Values estimated by a neural network for possibly hypothetical materials (not simulated directly)

| Crystal | Space group | Method | Result |
|---|---|---|---|
| Al2TeS2 | I41md | ML-r2SCAN+rVV10 | mean linear CTE at 300 K 8.4 10⁻⁶/K |
| MgSb₂Se₄ | Cmc2₁ | ML-r2SCAN+rVV10 | hole effective mass m_h* 0.76 m₀ |